Machine-learning estimates, not calculations

Task: estimate the ML-HSE06 result for a complex of Ag on the Al site and La on the Al site in alpha-Al2O3 in R-3c.
Answer: binding energy for Ag_Al(0) + La_Al(0) → Ag_Al–La_Al(0) 0.9 eV

Task: estimate the ML-estimated HSE06 result for Sc on Hf's site next to Ta on Hf's site in m-HfO2.
Answer: complex binding energy, Sc_Hf(-1) + Ta_Hf(+1) → Sc_Hf–Ta_Hf(0) 0.29 eV

Q: What does estimated HSE06 give for substitutional P on the Si site and Ga at a site normally held by C side by side in 4H-SiC?
A: The binding energy (Fermi level at the conduction band's bottom) is 1.26 eV.

Task: estimate the ML-estimated HSE06 result for the Hf_Ga-Li_i complex in beta-Ga2O3.
Answer: binding energy at E_F = the conduction band's bottom -0.39 eV

Task: estimate the ML-predicted HSE06 result for the As_Ga-Be_i complex in α-GaN.
Answer: binding energy with pair and constituents neutral 1.45 eV